Estimates, from a fitted model

ML-estimated bandgap [eV]
P2_1/c Cu2MgTeO6 | 2.5
Sr3AsN | 1.2
TbSe2 | 0.9
Ho0.92Y0.08FeO3 | 2.1
CsBi0.8Au0.2O | 1.2
Na0.24K0.76Sc9O14 | 5.7
FeSnS2.2Se0.8 | 1.0
Zr0.85Ti0.15O2 | 4.0
Pr2PbC16N24 | 3.8
Cu2ZnSn0.27Ge0.73S4 | 1.9
Eu0.5Ba0.5O | 1.7
Sr2Bi2Te3O2 | 0.9
Nb1.8Ta0.2SnO6 | 2.5
Al0.99Cu0.01Ga3As4 | 1.7
KIn(SO3)2 | 4.8
I-43d In3P2N8 | 2.6